These calculated values have been blurred a little, so none is exact.

As for zinc substituted for germanium or silicon at the interface of Si0.5Ge0.5 grown on Si(111) (sheet concentration of 1.95×10¹⁴ atoms/cm²) (remark: the alloy is an ordered stand-in), the segregation energy (from the interior of Si0.5Ge0.5) with approximate r2SCAN comes out at 0.00 eV.
The predicted segregation energy (from the interior of Si0.5Ge0.5) for beryllium substituted for germanium or silicon at the interface of Si0.5Ge0.5 grown on Si(111) (sheet concentration of 1.95×10¹⁴ atoms/cm²) (remark: the alloy is an ordered stand-in), using approximate r2SCAN, is about 0.08 eV.
Approximate HSE06 predicts the segregation energy (from the interior of Ge) for interstitial Cl at the Ge/Si0.25Ge0.75(001) interface (sheet concentration of 1.59×10¹⁴ atoms/cm²) (remark: another sort of site lies lower; the alloy is an ordered stand-in) to be about -0.20 eV.
Note that the approximate HSE06 segregation energy (from the interior of Si0.75Ge0.25) for the Si-on-Si0.75Ge0.25(001) heterojunction with Sb incorporated on an interfacial Ge or Si lattice site (sheet concentration of 1.66×10¹⁴ atoms/cm²) (remark: the alloy is an ordered stand-in) is about -0.03 eV.
The segregation energy (from the interior of Si) that approximate r2SCAN assigns to tin substituted for germanium or silicon at the interface of Si0.75Ge0.25 grown on Si(001) (sheet concentration of 1.69×10¹⁴ atoms/cm²) (remark: the alloy is an ordered stand-in) is -0.01 eV.
[approximate HSE06] The segregation energy (from the interior of Si0.5Ge0.5) for aluminum substituted for germanium or silicon at the interface of Si0.5Ge0.5 grown on Si(110) (sheet concentration of 1.19×10¹⁴ atoms/cm²) (remark: the alloy is an ordered stand-in) is about 0.0 eV.
In approximate r2SCAN, the segregation energy (from the interior of Si) associated with the Si-on-Si0.75Ge0.25(001) heterojunction with Ga incorporated on an interfacial Ge or Si lattice site (sheet concentration of 1.66×10¹⁴ atoms/cm²) (remark: the alloy is an ordered stand-in) is about -0.1 eV.
